Approximate values from a learned model for materials that may not exist (not simulated directly).

## Cu6Ca2SrO12 (I4_1/a, tetragonal), 300 K
ML-r2SCAN meta-GGA results
heat capacity weighted anharmonic linewidth percent of frequency: 1.32

## Ni8Ti2As (C2/m, monoclinic)
ML-r2SCAN meta-GGA results
highest plasma frequency: 3.01 eV

## NiSc3S6 (R-3)
ML-r2SCAN meta-GGA results
log moment slope with log volume: 1.00

## BiRhSrBa (F-43m, cubic), 300 K
ML-r²SCAN+rVV10 results
median free path (heat carriers): 4.6 nm

## B3AsO6 (Pa-3, cubic), 300 K
ML-r2SCAN meta-GGA results
four phonon percent of heat carrying phonons scattering: 34.8

## LaTeO4 (P2/c)
ML-r²SCAN+U results
elastic constant (C66): 41.1 GPa

## HfO2 (Pbca, orthorhombic), nitrogen substitutional on oxygen
ML-HSE06 hybrid DFT results
remark: further charges may be stable
transition level below conduction band (0/-1): 3.60 eV

## LiSrN (Pnma)
ML-r2SCAN meta-GGA results
hole Frohlich coupling: 2.92

## Ga3Sc2Li6Se3Cl33 (Pbca, orthorhombic)
ML-r²SCAN with spin–orbit coupling results
valence spin splitting: 0.00 meV

## Ca4YNb2Co2 (Immm)
ML-r2SCAN meta-GGA results
cohesive energy with spin-orbit coupling: 3.65 eV/atom

## AcH17C24N4O18 (P6_3mc, hexagonal)
ML-r²SCAN+rVV10 results
elastic constant (C44): 10.4 GPa

## ScTlFr2Cl6 (P2_1/m, monoclinic)
ML-r²SCAN+rVV10 results
predicted least direct gap with spin-orbit coupling: 3.70 eV

## Ba3Sr2Ge2N6 (Pm)
ML-r2SCAN meta-GGA results
highest longitudinal phonon frequency at gamma: 725 cm-1

## MoPd6Sn (P4/mmm)
ML-r2SCAN meta-GGA results
spin polarisation at Fermi level: 47 %

## Ti2CN (R-3m, rhombohedral)
ML-r²SCAN+rVV10 results
volume: 9.78 Å³/atom

## GaZnLiO3 (Cm, monoclinic)
ML-r²SCAN with spin–orbit coupling results
r2SCAN gap with the coupling: 2.62 eV